rhombohedral NiCl₂ (0001) on an ilmenite-type CaSnO₃ (0001) substrate by ML-r2SCAN+rVV10 (remark: this method failed a lab check) -> work of separation per unit area 0.3 J/m2
Pd-Al compound PdAl₂ (space group Fm3̄m, #225), (1 1 1)-oriented surface by an ML model of the study of adsorption in HSE06+D4 (starting from r2SCAN's structures) -> ΔE_F* (HSE06+D4) -1.8 eV
TiAlIn25C4 (space group P63) by ML-r²SCAN -> plasma energy 3.8 eV
amorphous Zn74Si15Ge11 oxide by ML-r2SCAN+rVV10 (remark: a learned potential made the glass) -> per-atom formation energy -1.9 eV atom⁻¹
tantalum iron ruthenium arsenide (Ta₂FeRuAs₂) (space group Pm, #6), (0 1 1)-oriented surface, from the bulk band edges by ML-HSE -> ionization potential (IP) 4.6 eV
potassium gold oxide (K₃AuO) (space group Pm3̄m, #221) by ML-r2SCAN and r2SCAN+rVV10 -> total (electronic + ionic) dielectric constant 12
Sb(0001) on Li2O(110) (antifluorite structure) by ML-r2SCAN+rVV10 with HSE06 band edges -> ΦBn 4.5 eV
monolayer SnSe/Ir (111) by ML-r2SCAN+rVV10 -> unrelaxed W_sep 1.8 J/m2
a-Ta₀.₆Sc₀.₄O₂.₁ gate dielectric on InGaAs₂ by ML-r2SCAN with hybrid band edges (remark: a learned potential made the glass; this method failed a lab check) -> electron barrier from InGaAs₂ into Ta₀.₆Sc₀.₄O₂.₁ 2.4 eV
BaCa4Se5 (space group C2/m) by ML-r2SCAN+rVV10 (remark: without LO-TO splitting) -> maximum zone-center phonon frequency (no LO-TO splitting) 232 cm⁻¹
glassy Si₂₀.₉B₁₀.₅Li₇.₄O₆₁.₂ by ML-r2SCAN with HSE06's shift (remark: a learned potential made the glass; this method failed a lab check) -> estimated optical band gap Eg from the Tauc plot 7.4 eV
hexagonal VB₂ (101̄2)/rhombohedral CdCl₂ (0001) by ML-r2SCAN+rVV10 with HSE06 band edges (remark: this method failed a lab check) -> ΦBn 0.2 eV
B₂I₈NbO₄W (space group C2/m, #12) by ML-r2SCAN+U+rVV10 -> bulk modulus B 20 GPa
junction between LaInO₃ and PbTiO₃ grown on LaInO₃(001) by an ML model of a dielectric-dependent hybrid + spin-orbit coupling (remark: this method failed a lab check) -> hole barrier from LaInO₃ into PbTiO₃ -0.9 eV
CaLi₂O₄Si (space group Pmn2₁, #31) by ML-HSE -> clamped-ion dielectric permittivity ε(∞) 2.7
PdSn3 on BP(001) by ML-r²SCAN -> interfacial energy per unit area (γ_int) 0.9 J/m2